Estimates for ideal, clean interfaces

## cubic BaSnO<sub>3</sub>(110) on orthorhombic Au<sub>2</sub>O<sub>3</sub>(110)
ML-estimated r2SCAN+rVV10 results
ideal work of separation (W<sub>sep</sub>): 2.26 J/m^2

## Fm-3m TiC(100) on Pnma Ni2Si(001)
ML-estimated r2SCAN+rVV10 results
ideal work of separation (W<sub>sep</sub>): 2.93 J/m^2

## CuInO2 (01-12) on a Tl2PtCl6 (111) substrate
ML-estimated r2SCAN+rVV10 results
ideal work of separation (W<sub>sep</sub>): 0.72 J/m^2

## cubic LuMg(100) on rhombohedral SrSn<sub>2</sub>As<sub>2</sub>(0001)
ML-estimated r2SCAN+rVV10 results
ideal work of separation (W<sub>sep</sub>): 1.83 J/m^2

## P42/nmc ZrO2(101) on R-3 ScCl3(0001)
ML-estimated r2SCAN+rVV10 results
ideal work of separation (W<sub>sep</sub>): 0.33 J/m^2

## rhombohedral AgInO<sub>2</sub>(01-12) on cubic CeO<sub>2</sub>(111)
ML-estimated r2SCAN+rVV10 results
ideal work of separation (W<sub>sep</sub>): 1.1 J/m^2

## P42/mmc PtS(101) on Fd-3m Lu2Ti2O7(110)
ML-estimated r2SCAN+rVV10 results
ideal work of separation (W<sub>sep</sub>): 0.65 J/m^2

## tetragonal InGaAs<sub>2</sub>(112) [zincblende (110)] on cubic ZnSe(110)
ML-estimated r2SCAN+rVV10 results
ideal work of separation (W<sub>sep</sub>): 1.24 J/m^2

## tetragonal SnO<sub>2</sub>(100) on rhombohedral Th<sub>3</sub>N<sub>4</sub>(0001)
ML-estimated r2SCAN+rVV10 results
ideal work of separation (W<sub>sep</sub>): 2.09 J/m^2

## bct In(101) on cubic MgAl<sub>2</sub>O<sub>4</sub>(111)
ML-estimated r2SCAN+rVV10 results
remark: this method failed a lab check: work of separation
ideal work of separation (W<sub>sep</sub>): 1.91 J/m^2

## cubic TiIr<sub>3</sub>(110) on orthorhombic Sb<sub>2</sub>S<sub>3</sub>(101)
ML-estimated r2SCAN+rVV10 results
remark: this method failed a lab check: work of separation
ideal work of separation (W<sub>sep</sub>): 2.84 J/m^2

## hexagonal Tc(0001) on cubic KMgF<sub>3</sub>(100)
ML-estimated r2SCAN+rVV10 results
remark: this method failed a lab check: work of separation
ideal work of separation (W<sub>sep</sub>): 0.71 J/m^2